ML-r2SCAN predicts that Zr2GeN4 [Fd-3m] has a K0 of 219 GPa.